Rough figures, taken from calculations and perturbed at random

The +1 state of Cu(i) in BeO [P63mc] (wurtzite) was studied in approximate HSE06, where its migration barrier (within the (0 0 1) plane) equals 0.7 eV.